Task: estimate the ML-r²SCAN result for amorphous Al81Zn12Ti7 oxide (remark: a learned potential made the glass).
Answer: static dielectric constant 9.8

Q: What does ML-HSE06 give for La on O's site in Zn4O(TaO4)2 (P21/c) (remark: further charges may be stable)?
A: The transition level above valence band (0/-1) is 3.89 eV.

Task: estimate the ML model of the study of adsorption in HSE06 (starting from r2SCAN's structures) result for Ba1 Co1 O2 (0001) (No. 152).
Answer: adsorption energy of H by HSE06 -0.42 eV

Task: estimate the ML-HSE06 result for Ge5 Mg2 N8 (No. 31).
Answer: estimated band gap 3.39 eV

Task: estimate the ML-r²SCAN result for the (Sc_Y + Y_Sc) defect complex in N6 Sc5 Y1 (No. 12) (charge: 0).
Answer: energy to exchange two nearby atoms -0.11 eV

Task: estimate the ML-r2SCAN+rVV10 with HSE06 band edges result for an Ag(111) contact to ML arsenene (remark: this method failed a lab check).
Answer: electron barrier 0.52 eV

Q: What does ML-r2SCAN+rVV10 give for a (201)-oriented surface of beryllium sulphide (BeS) (No. 136)?
A: The ionization potential is 6.73 eV.

Q: What does ML-r2SCAN+rVV10 with HSE06 band edges give for Pd(111)/NaCl(110) (rock salt structure)?
A: The electron barrier is 3.08 eV.

Q: What does ML-r2SCAN+U give for C2 K1 O6 Sc1 (No. 148)?
A: The formation energy is -2.33 eV/atom.

Q: What does ML-r2SCAN with HSE06 band edges give for O on the As site in boron monoarsenide (BAs) (No. 216) (remark: further charges may be stable)?
A: The transition level above valence band (0/-1) is 1.36 eV.

Q: What does an ML model of the study of a defect (r2SCAN+rVV10, against HSE06's band edges) give for La on the Al site in Al1 Cu2 In1 Te4 (No. 82) (remark: further charges may be stable)?
A: The defect's formation energy in mid-gap, under the growth that favours it is 1.95 eV.

Q: What does ML-r2SCAN+U give for Bi1 O8 Ti3 (No. 115)?
A: The formation energy is -2.72 eV/atom.

Task: estimate the ML-r2SCAN+rVV10 result for CuC4O4·2H2O (No. 14).
Answer: electron effective mass 12.0 m_e

Q: What does ML-HSE06 give for NaPb4S5 (P21)?
A: The estimated band gap is 0.00 eV.

Task: estimate the ML-r2SCAN+rVV10 result for Os(0001)/MgO(001) (rock salt structure) (remark: this method failed a lab check).
Answer: work of separation 0.82 J/m²

Task: estimate the ML-r2SCAN with HSE06 band edges result for Cl on the O site in O9 Sr3 W2 (No. 15) (in the growth that favours it most) (remark: further charges may be stable).
Answer: formation energy with Fermi level in mid gap 0.88 eV